Surrogate-model predictions

estimated r2SCAN+rVV10 run on Cmcm Hf3AlN(021) on P63/mmc BN(0001) (remark: this method failed a lab check: work of separation) finished: work of separation (WoS) = 0.37 J m⁻²
estimated r2SCAN+rVV10 run on HgIn(10-14) on Er(10-10) finished: work of separation (WoS) = 2.52 J m⁻²
estimated r2SCAN+rVV10 run on Os(0001) on a Li2O(111) (antifluorite structure) substrate (remark: this method failed a lab check: a work of adhesion's change between two substrates) finished: interfacial cleavage energy = 0.84 J m⁻²
estimated r2SCAN+rVV10 run on Ti3Al(10-10) on GaO2H(100) (remark: this method failed a lab check: work of separation) finished: work of separation (WoS) = 3.01 J m⁻²
estimated r2SCAN+rVV10 run on Os(0001) on Ti3InN(110) finished: work of separation (WoS) = 5.07 J m⁻²
estimated r2SCAN+rVV10 run on AlB2(10-11) on V2AlC(0001) finished: work of separation (WoS) = 4.7 J m⁻²
estimated r2SCAN+rVV10 run on LaSF(001) on Ba5Sb4(100) finished: work of separation (WoS) = 0.67 J m⁻²
estimated r2SCAN+rVV10 run on Fm-3m ScB12(110) on Fd-3m YNi2(110) finished: work of separation (WoS) = 4.89 J m⁻²